Machine-learning estimates, not calculations

ML-predicted r²SCAN+rVV10 predicts that tetragonal Sn(110) deposited on tetragonal Ta<sub>5</sub>Si<sub>3</sub>(110) has a work of separation of 2.92 J/m².

ML-predicted r²SCAN+rVV10 predicts that C49 ZrSi<sub>2</sub>(021) deposited on orthorhombic P(010) (remark: this method failed a lab check: work of separation) has a work of separation of 0.67 J/m².

ML-predicted r²SCAN+rVV10 predicts that MgCu2-type YNi<sub>2</sub>(111) deposited on tetragonal TaMoN(001) has a work of separation of 2.3 J/m².

ML-predicted r²SCAN+rVV10 predicts that tetragonal CoPt(001) deposited on MAX-phase V<sub>2</sub>GaC(10-10) has a work of separation of 3.04 J/m².

ML-predicted r²SCAN+rVV10 gives Fm-3m CaO(100) on P2/c ScNbO4(11-1) a work of separation of 0.85 J/m².

ML-predicted r²SCAN+rVV10 predicts that Fd-3m Bi2Ru2O7(110) on Fm-3m NaBr(110) (remark: this method failed a lab check: work of separation) has a work of separation of 0.77 J/m².

ML-predicted r²SCAN+rVV10 gives I4/mmm Pr2O2Te(101) on R-3m RbLuO2(0001) a work of separation of 0.5 J/m².

ML-predicted r²SCAN+rVV10 gives fluorite-type PtIn<sub>2</sub>(110) deposited on pyrite-type PdSb<sub>2</sub>(100) a work of separation of 1.39 J/m².